Calculated results with some random noise added

Q: What does approximate HSE06 give for a vacancy on the O sublattice with a single N atom replacing O as its nearest neighbour in monoclinic HfO2?
A: The defect-pair binding energy for N_O(+1) + v_O(+2) → N_O–v_O(+3) is 0.11 eV.

Q: What does approximate HSE06 give for P substituting for Si immediately neighbouring an interstitial F atom in quartz (SiO2) (space group P3221) (remark: P_Si–F_i(0) is lower with its parts further apart; F_i can rearrange into a lower defect)?
A: The binding energy (positive if they attract) (between neutral defects) is 5.14 eV.

Q: What does approximate HSE06 give for a complex of a Ge_Si substitution and substitutional Ge on the Si sublattice in 4H-SiC (space group P63mc)?
A: The binding energy at E_F = mid-gap is -0.06 eV.

Q: What does approximate r2SCAN give for Zr migration by the interstitial mechanism in Al2O3 (space group R-3c) (corundum, charge +2)?
A: The rate-limiting migration barrier (along [0 0 1]) is 2.61 eV.

Q: What does approximate HSE06 give for the W_Hf substitutional defect directly beside the Al-on-Zr substitution in HfZrO4 (space group Pc) (an ordered alloy) (remark: some electrons of Al_Zr–W_Hf(-4) may be the host's own; some electrons of W_Hf(-3) may be the host's own)?
A: The reaction energy gain for Al_Zr(-1) + W_Hf(-3) → Al_Zr–W_Hf(-4) is 0.17 eV.

Q: What does approximate r2SCAN give for Fe migration by the interstitial mechanism in BAs (space group F-43m) (zinc-blende, charge 0, unpaired electrons: 2)?
A: The migration barrier (in all three dimensions) is 2.17 eV.